ordered VGa0.25Al0.75 (C2/m) was studied in ML-r²SCAN, where its Debye temperature equals 533 K.